Ga2O3 (C2/m), substitutional fluorine impurity at the oxygen site, growth conditions most conducive to defect formation
functional: ML-r2SCAN with HSE06 band edges
remark: further charges may be stable
formation energy with the Fermi level at midgap: -0.9 eV

YAl3N4 (Cm), Mg on Al's site
functional: an ML model of the study of a defect (r2SCAN, against HSE06's band edges)
remark: further charges may be stable
defect formation energy (DFE) with E_F at the center of the band gap, under defect-favoring growth conditions: 0.0 eV

CsBiNb2O7 (Pmc21), Bi on Nb's site, in the growth that favours it most
functional: ML-r2SCAN with HSE06 band edges
remark: further charges may be stable
formation energy with the Fermi level at midgap: 0.8 eV

CsC3N3Se3 (C2/c), substitutional fluorine impurity at the selenium site, growth conditions most conducive to defect formation
functional: ML-r2SCAN with HSE06 band edges
remark: further charges may be stable
formation energy with the Fermi level at midgap: 1.1 eV

Bi2O2(SO4) (C2/c), C on O's site, in the growth that favours it most
functional: ML-r2SCAN with HSE06 band edges
remark: further charges may be stable
formation energy with the Fermi level at midgap: 5.3 eV

Mg3SeS2 (Immm), substitutional nitrogen impurity at the sulfur site, growth conditions most conducive to defect formation
functional: ML-r2SCAN with HSE06 band edges
remark: further charges may be stable
formation energy with the Fermi level at midgap: 1.1 eV

AlP (F-43m), substitutional cobalt impurity at the aluminum site
functional: an ML model of the study of a defect (r2SCAN, against HSE06's band edges)
remark: further charges may be stable
defect formation energy (DFE) with E_F at the center of the band gap, under defect-favoring growth conditions: 1.8 eV

ZrGeTe4 (Cmc21), substitutional nitrogen impurity at the tellurium site, growth conditions most conducive to defect formation
functional: ML-r2SCAN+rVV10 with HSE06 band edges
remark: further charges may be stable
formation energy with the Fermi level at midgap: 1.7 eV

BaNiO3 (P63/mmc), substitutional germanium impurity at the nickel site, growth conditions most conducive to defect formation
functional: ML-r2SCAN with HSE06 band edges
remark: further charges may be stable
formation energy with the Fermi level at midgap: 0.4 eV

Mg2BrCl3 (R-3m), substitutional promethium impurity at the magnesium site, growth conditions most conducive to defect formation
functional: ML-r2SCAN+rVV10 with HSE06 band edges
remark: further charges may be stable
formation energy with the Fermi level at midgap: -0.2 eV

Sr3TiN3 (R-3), substitutional carbon impurity at the nitrogen site
functional: an ML model of the study of a defect (r2SCAN+rVV10, against HSE06's band edges)
remark: further charges may be stable
defect formation energy (DFE) with E_F at the center of the band gap, under defect-favoring growth conditions: 0.9 eV

AcScS3 (Pnma), Sc on Ac's site, in the growth that favours it most
functional: ML-r2SCAN+rVV10 with HSE06 band edges
remark: further charges may be stable
formation energy with the Fermi level at midgap: 1.0 eV